Predictions of a model fitted to DFT for real and hypothetical materials.

When h-BN monolayer on a zirconium silicon telluride electrode is calculated with ML-r2SCAN+rVV10 with HSE06 band edges (remark: this method failed a lab check), the n-type barrier height is 3.74 eV.